Estimated by a model fitted to DFT

| Crystal | Theory | Work of separation (WoS) [J/m²] |
|---|---|---|
| orthorhombic Ni₂Si(001)/hexagonal Be(0001) interface | estimated r²SCAN+rVV10 | 3.28 |